# Neural-network predictions for known or invented materials

According to ML-r²SCAN, Sc2F5 (space group P-1) has a CBM effective mass of 6 m₀.
At the ML-r²SCAN level, AsO6SrV (space group P-31c, no. 163) shows a CBM effective mass of 1.3 m₀.
According to ML-r2SCAN+rVV10, C12H12Br2N4O3 (space group P21) has a CBM effective mass of 9 m₀.
At the ML-r²SCAN level, Hf10O14Ra12S30Sb3Sc5 (space group Cc, no. 9) shows a CBM effective mass of 1.6 m₀.
At the ML-r2SCAN, without spin-orbit coupling, over all directions level, CaZn4O5 (space group I-4m2) shows a CBM effective mass of 0.27 m₀.
According to ML-HSE06 with spin-orbit coupling where it matters, over all directions, Mg3STe2 (space group Cc, no. 9) has a CBM effective mass of 0.24 m₀.
At the ML-r2SCAN+rVV10 level, BaLu2Se4 (space group P2, no. 3) shows a CBM effective mass of 0.5 m₀.
According to ML-r2SCAN+rVV10, BaCaMn2SbSe2Sr2 (space group I4/mmm, no. 139) has a CBM effective mass of 0.6 m₀.